Surrogate-model predictions

With ML-predicted HSE, we obtain for a defect pair of Si on the O site and N on the O site (Si_O–N_O) in bixbyite yttria (remark: shallow levels aren't counted) a transition level ε(-1/-3) measured from the VBM of 4.36 eV.

Calculations on a defect pair of a Cr interstitial defect and C on the O site (Cr_i–C_O) in baddeleyite (zirconium dioxide) with ML-HSE (remark: shallow levels aren't counted) yield a transition level ε(+8/+7) measured from the VBM of 1.9 eV.

Calculations on a defect pair of a F interstitial defect and a Be interstitial defect (F_i–Be_i) in orthorhombic hafnia [Pca21, No. 29] with surrogate HSE yield an E_b (energy released on pairing) for neutral defects of 2.98 eV.

Calculations on a defect pair of a F interstitial defect and a C interstitial defect (F_i–C_i) in alpha-aluminum oxide with ML-predicted HSE (remark: shallow levels aren't counted) yield a transition level ε(+3/+1) measured from the VBM of 2.52 eV.

With ML-predicted HSE, we obtain for a defect pair of Se on the N site and Ca on the Ga site (Se_N–Ca_Ga) in gallium nitride (remark: shallow levels aren't counted) a transition level ε(+1/0) measured from the VBM of 0.31 eV.

With ML-HSE, we obtain for a defect pair of a substitutional Cl dopant and a substitutional C dopant (Cl_Si–C_Si) in silicon (remark: shallow levels aren't counted) an acceptor ionization energy (0/-1) of 1.08 eV.

Calculations on B on Si's site next to Li on Si's site in alpha-quartz SiO2 [P3221] with estimated HSE (remark: shallow levels aren't counted) yield a transition level ε(-3/-4) measured from the VBM of 5.55 eV.

Calculations on Be on Si's site next to H on Si's site in 4H-SiC [P63mc] with estimated HSE (remark: shallow levels aren't counted) yield an acceptor ionization energy (0/-1) of 0.35 eV.

Calculations on a defect pair of a H interstitial defect and Ta on the Zn site (H_i–Ta_Zn) in zinc oxide with surrogate HSE yield an E_b (energy released on pairing) for E_F at the VBM of -1.25 eV.

With ML-estimated HSE, we obtain for a defect pair of a N interstitial defect and Ti on the In site (N_i–Ti_In) in c-indium(III) oxide an E_b (energy released on pairing) for Ti_In^{+1} + N_i^{+1} -> (Ti_In-N_i)^{+2} of 0.12 eV.

Calculations on Ca on Ga's site next to Si on Ga's site in β-Ga2O3 [C2/m] with ML-estimated HSE yield an E_b (energy released on pairing) for Ca_Ga^{-1} + Si_Ga^{+1} -> (Ca_Ga-Si_Ga)^{0} of 0.56 eV.

Calculations on W on Ti's site next to W on Ti's site in anatase TiO2 [I41/amd] with estimated HSE yield an E_b (energy released on pairing) for W_Ti^{0} + W_Ti^{+1} -> (W_Ti-W_Ti)^{+1} of 0.14 eV.

With surrogate HSE, we obtain for a Sb-vacancy complex (Vac_C–Sb_C) in cubic diamond (carbon) an E_b (energy released on pairing) for Sb_C^{+1} + Vac_C^{-1} -> (Sb_C-Vac_C)^{0} of 9.06 eV.

Calculations on P on Zr's site next to a vacancy of Zr in HfZrO4 [Pc] (an ordered alloy) with ML-predicted HSE yield an E_b (energy released on pairing) for Fermi level at the host's own trapped hole's level of 0.68 eV.